Properties predicted by machine learning for possibly hypothetical materials (not calculations).

ML-r2SCAN run on SrCaZnAsP (space group Cmc2_1, #36), T = 300 K finished: isotopically pure lattice thermal conductivity = 2.50 W/(m K)
ML-HSE06 run on non-crystalline As17Ge24S59 (remark: a learned potential made the glass) finished: predicted gap without tail states = 2.74 eV
ML-r2SCAN+rVV10 run on OsB2(110) (ruthenium diboride structure) with a Mo(110) overlayer (remark: this method failed a lab check) finished: work of separation = 5.01 J/m²
ML-HSE06 run on sodium tetrafluoroaurate(III) (NaAuF4) (space group C2/c, #15), sulfur substituting for fluorine (remark: further charges may be stable) finished: transition level above valence band (+1/0) = 1.94 eV